Output of a DFT surrogate (not first-principles results)

At the ML-r²SCAN+U level, CuMn₃F₈ [No. 12] shows a predicted band gap of 0.72 eV.
At the ML-r²SCAN+rVV10 with HSE06 band edges level, Fm-3m SrCl2(111) on Ibam Ba2ZnSb2(110) shows a valence offset (film less substrate) of -5.15 eV.
According to ML-HSE06, O vacancy in Cu4Nb2O9 [P63/m] (remark: further charges may be stable) has a transition level above valence band (0/-1) of 2.39 eV.
At the ML-r²SCAN+U level, ZrCr₃HgAsO₁₃ [No. 1] shows a shear modulus of 19.3 GPa.